Q: What does ML-r2SCAN+rVV10 give for hexagonal MoP(10-11) on tetragonal CdSnP2(110) (remark: this method failed a lab check)?
A: The work of separation per unit area is 2.12 J m-2.

Task: estimate the ML-HSE06 + spin-orbit coupling result for GaAs0.3125Sb0.6875/In0.8125Al0.1875As, coherently strained to (110)-oriented InAs (remark: this method failed a lab check).
Answer: hole barrier from the first layer into the second layer 0.59 eV

Task: estimate the ML-r²SCAN result for amorphous HfO2 with a crystalline Co3Sc metal gate (remark: a learned potential made the glass).
Answer: unrelaxed work of separation 3.53 J m-2

Q: What does ML-r2SCAN with HSE06's shift give for amorphous Ta72Fe18Zr10 oxide (remark: a learned potential made the glass; this method failed a lab check)?
A: The predicted Tauc gap is 4.49 eV.

Q: What does ML-r²SCAN give for the (001) surface of Ti2P (Pnma)?
A: The work function is 3.97 eV.

Task: estimate the ML-r2SCAN+rVV10 with HSE06 band edges result for single-layer HfS2 contacted by ZrSiS (remark: this method failed a lab check).
Answer: electron injection barrier 0.27 eV

Task: estimate the ML-HSE06 result for NaEuPtO3 (C2/m, monoclinic).
Answer: predicted band gap 0.80 eV

Task: estimate the ML-RPBE result for the (011) face of BaPdAl2 (Cmcm, orthorhombic).
Answer: ΔE_ads(OH) at the RPBE level -1.60 eV

Task: estimate the ML-r2SCAN and r2SCAN+rVV10 result for ZnBeTe2 (Cm, monoclinic).
Answer: optical permittivity ε_opt 7.33

Q: What does ML-r2SCAN+rVV10 give for ordered Sn0.5Ge0.5Se (P2_1/c, monoclinic)?
A: The CBM effective mass is 0.31 m0.

Q: What does ML-r2SCAN+rVV10 with HSE06 band edges give for Pm-3m VRh3(100) on Ia-3 Dy2O3(110) (remark: this method failed a lab check; 4f levels left out)?
A: The electron injection barrier is 1.52 eV.

Task: estimate the ML-r2SCAN+rVV10 with HSE06 band edges result for hexagonal AlN(10-10) grown on cubic LaP(100).
Answer: hole barrier from the film into the substrate -2.38 eV

Task: estimate the ML-r²SCAN result for Al0.89B0.11O1.369N0.087 glass (remark: a learned potential made the glass).
Answer: DC dielectric constant 8.1

Q: What does ML-r²SCAN give for PtIn2 on α-Ga2O3(0001)?
A: The specific interfacial energy is 1.39 J m-2.

Task: estimate the ML-r2SCAN+rVV10 result for P42/mnm RuO2(101) on P63/mmc BaAgP(11-20), fit 2 (remark: this method failed a lab check).
Answer: work of separation per unit area 1.49 J m-2

Task: estimate the ML-r²SCAN result for W74Al16Ti10 glass (remark: a learned potential made the glass).
Answer: E_form 0.27 eV atom⁻¹

Q: What does ML-r²SCAN give for Mo2Mn4Al3C3 (C2/c, monoclinic)?
A: The G-modulus is 109 GPa.

Task: estimate the ML-r2SCAN+U result for KLaRh2O6 (Pmn2_1, orthorhombic).
Answer: G-modulus 67 GPa

Q: What does ML-r2SCAN+rVV10 with HSE06 band edges give for the TiO2-ended BaTiO3(001) (cubic perovskite structure)/CuZn(110) interface?
A: The electron injection barrier is 0.04 eV.

Q: What does ML-r²SCAN give for HAs3O8 (P1, triclinic)?
A: The G-modulus is 32.1 GPa.

Q: What does ML-r2SCAN+rVV10 give for KSiAuCl6 (P-1, triclinic)?
A: The hole effective mass m_h* is 4.7 m0.

Task: estimate the ML-r2SCAN+rVV10 result for single-layer PdSe2 contacted by VS2.
Answer: unrelaxed work of separation W_sep 0.30 J m-2

Task: estimate the ML-r2SCAN+rVV10 with HSE06 band edges result for F-43m GaSb(111)A on R-3c AlF3(0001).
Answer: hole barrier from the film into the substrate 7.04 eV

Task: estimate the ML-HSE06 + spin-orbit coupling result for Si/P0.53125Ge0.46875 on GaAs(001) (remark: this method failed a lab check).
Answer: electron barrier from the first layer into the second layer 0.43 eV